Surrogate-model predictions

alpha-Al2O3 in R-3c, Cl on O's site next to interstitial Fe by estimated HSE06 (remark: shallow levels aren't counted) → E_C − ε(+1/-1) 0.54 eV
polar orthorhombic HfO2, Ta at a site normally held by Hf and an interstitial Li atom on neighbouring sites by ML-predicted HSE06 (remark: shallow levels aren't counted) → transition level above valence band (+2/+1) 4.45 eV
crystalline InGaZnO4, with Ga and Zn ordered in rows, V_Ga defect next to a vacant Ga site by surrogate HSE06 (remark: shallow levels aren't counted) → transition level above valence band (0/-1) 1.66 eV
bulk 2H-MoS2, Si at a Mo site next to a Ni interstitial by ML-predicted HSE06 → binding energy at E_F = mid-gap 1.19 eV
β-Ga2O3, complex of one Co atom in an interstitial position and substitutional Ca on the Ga site at nearest-neighbour separation by surrogate HSE06 → binding energy associated with Ca_Ga(0) + Co_i(+2) → Ca_Ga–Co_i(+2) 0.56 eV
hafnon (HfSiO4), W on Si's site next to Y on Hf's site by ML-estimated HSE06 → energy gain upon W_Si(0) + Y_Hf(-1) → W_Si–Y_Hf(-1) 0.12 eV
m-ZrO2, complex of a Ba_Zr substitution and a Hf atom occupying a Zr site by estimated HSE06 → binding energy (positive if they attract) (Ba_Zr(+2) + Hf_Zr(0) → Ba_Zr–Hf_Zr(+2)) -0.06 eV
SiGe, Pd atom at an interstitial site carrying total charge +2, ordered zinc-blende by ML-estimated r2SCAN → activation energy for migration 0.57 eV
4H-silicon carbide, Ge at the C position adjacent to vanadium at the Si position by ML-estimated HSE → E_b for Ge_C (q = 0) + vanadium_Si (q = +1) -> (Ge_C-vanadium_Si) (q = +1) (energy released on pairing) 0.78 eV
wurtzite GaN, Ti on Ga's site next to Y on Ga's site by surrogate HSE06 (remark: shallow levels aren't counted) → +1/0 level relative to the VBM 2.89 eV
HfZrO4 in Pc, nearest-neighbor pair of substitutional rhenium on the hafnium sublattice and a magnesium atom occupying a hafnium site, an ordered alloy by ML-HSE06 (remark: shallow levels aren't counted) → thermodynamic +1/0 level above the valence band 2.73 eV
bulk 2H-WS2, sulfur vacancy beside selenium substituting for sulfur by ML-estimated HSE06 → equilibrium binding energy at the valence band's top 0.02 eV
diamond cubic Si in Fd-3m, interstitial Mn atom adjacent to one Co atom in an interstitial position by surrogate HSE06 → binding energy for all-neutral constituents 0.75 eV
garnet Y3Al5O12, interstitial Cr with charge +3 by ML-HSE06 → migration barrier 1.2 eV
cubic GaAs, Ca_Ga-F_i complex by ML-estimated HSE06 → charge-conserving binding energy for Ca_Ga(-1) + F_i(-1) → Ca_Ga–F_i(-2) 0.12 eV
zinc-blende ZnSe, interstitial O adjacent to one Ti atom in place of a host Zn atom by ML-predicted HSE06 (remark: shallow levels aren't counted) → energy of the +2/+1 transition above the valence band top 0.99 eV
wurtzite ZnO, nearest-neighbour pair of P substituting for O and Li at an interstitial site by ML-HSE06 → binding energy (positive if they attract) (P_O(0) + Li_i(+1) → P_O–Li_i(+1)) 0.29 eV
diamond, nearest-neighbor pair of a Mn_i interstitial and a Be_i interstitial by ML-predicted HSE06 → charge-conserving binding energy for Be_i(0) + Mn_i(-1) → Be_i–Mn_i(-1) 1.81 eV
wurtzite AlN, Sn substituting for Al paired with the Li-on-Al substitution at nearest-neighbour distance by estimated HSE06 → defect-pair binding energy for Li_Al(-2) + Sn_Al(+1) → Li_Al–Sn_Al(-1) 1.21 eV
AlAs, N atom at an interstitial site in the -3 charge state, zinc-blende by ML-estimated r2SCAN → activation energy for migration 1.64 eV
rutile SnO2, nearest-neighbor pair of In substituting for Sn and Ag substituting for Sn by estimated HSE06 → binding energy of the -4 complex -1.18 eV
β-Si3N4, O_N substitutional defect with Re substituting for Si as its nearest neighbour by ML-HSE06 → binding energy (positive if they attract) (O_N(+1) + Re_Si(+1) → O_N–Re_Si(+2)) -0.62 eV
bixbyite In2O3 in Ia-3, first-neighbour pair formed by Mg at a site normally held by In and the Sc-on-In substitution by ML-predicted HSE06 (remark: shallow levels aren't counted) → (0/-1) level measured from the valence band maximum 0.93 eV
zinc-blende CdTe in F-43m, I_Te-Y_Cd pair by ML-predicted HSE06 → energy lowering upon pairing, I_Te(+1) + Y_Cd(+1) + 2 e⁻ → I_Te–Y_Cd(0) -0.01 eV
rhombohedral LaAlO3, Se_O substitution beside a Ca atom occupying a La site by ML-estimated HSE06 → binding energy for Ca_La(-1) + Se_O(0) → Ca_La–Se_O(-1) 0.26 eV
germanium, nearest-neighbor pair of a Sn_Ge substitution and F replacing a Ge atom by ML-estimated HSE06 → binding energy for all-neutral constituents 0.73 eV
zinc-blende GaP, nearest-neighbour configuration of one Te atom in place of a host P atom and Mn at an interstitial site by estimated HSE06 (remark: shallow levels aren't counted) → location of ε(+1/0) above the valence band edge 1.81 eV
quartz-type GeO2, complex of Mn at a Ge site and an extra, interstitial H atom by surrogate HSE06 → binding energy of the neutral pair 2.85 eV
wurtzite BeO, complex of a titanium atom occupying a beryllium site and a missing beryllium atom by ML-HSE06 → binding energy of the pair in charge state -2 0.53 eV
tetragonal SrTiO3, Ge_int in charge state +2 by estimated r2SCAN → migration energy 0.98 eV
alpha-quartz silica in #154, aluminum on the silicon site complexed with an interstitial vanadium atom by ML-predicted HSE06 (remark: shallow levels aren't counted) → trap level E_t − E_v (2-/1-) 7.68 eV
hexagonal La2O3, Te in place of one O atom paired with a F interstitial by estimated HSE06 (remark: shallow levels aren't counted) → transition level above valence band (-1/-3) 5.22 eV